# Learned estimates of DFT results for materials that may not exist (not first-principles results)

* monoclinic In2Co2GePt3O13 (space group Cc): ML-r²SCAN heat capacity per unit mass at constant volume and 298 K 0.323 J/g·K